Q: What does ML-r²SCAN give for a ZnMnFrAs$_2$(101) slab (Pnma, No. 62)?
A: The surface energy σ is 0.4 J m⁻².

Q: What does ML-r²SCAN+rVV10 give for CrB-type YSi(010) with an Au(001) overlayer (remark: this method failed a lab check)?
A: The work of separation is 2.7 J m⁻².

Task: estimate the ML-r²SCAN+rVV10 with HSE06 band edges result for a CsS(011) (Immm)/InF$_3$(01-12) (R-3c) stack.
Answer: VBO (CsS relative to InF$_3$) 6.1 eV

Task: estimate the ML-r²SCAN+U result for a Ta$_{16}$Ni$_7$CuO$_{48}$(010) slab (P-1, No. 2).
Answer: surface energy σ 1.3 J m⁻²

Q: What does ML-r²SCAN with HSE06 band edges give for HfRh3 on Si(111) (remark: this method failed a lab check)?
A: The electron Schottky barrier is 0.6 eV.

Task: estimate the ML-r²SCAN+U result for RhCu$_5$CaSr$_3$O$_{12}$ (C2/c, No. 15).
Answer: rigidity modulus 48 GPa

Task: estimate the ML-r²SCAN result for Zn$_2$BaAs$_2$ (P-3m1, No. 164) (absolute temperature 300 K).
Answer: κ$_{lat}$ without phonon-isotope scattering 4 W/m-K

Q: What does ML-r²SCAN+D4 give for a TaSBr(331) slab (F-43m, No. 216)?
A: The surface energy σ is 0.3 J m⁻².

Q: What does ML-r²SCAN+rVV10 with HSE06 band edges give for a Lu$_2$O$_3$(110) (Ia-3)/AlSb(110) (F-43m) stack?
A: The VBO (Lu$_2$O$_3$ relative to AlSb) is -2.8 eV.

Q: What does ML-r²SCAN give for HfSr$_2$O$_3$ (Immm, No. 71)?
A: The rigidity modulus is 68 GPa.

Q: What does ML-r²SCAN+U give for Ni$_5$P$_4$O$_{16}$ (P-1, No. 2) (absolute temperature 300 K)?
A: The κ$_{lat}$ without phonon-isotope scattering is 3.1 W/m-K.

Q: What does ML-r²SCAN with HSE06's shift give for 52WO$_3$-43TiO$_2$-5SiO$_2$ glass (mol%) (remark: a learned potential made the glass; this method failed a lab check)?
A: The predicted Tauc gap energy E$_T$ is 4.1 eV.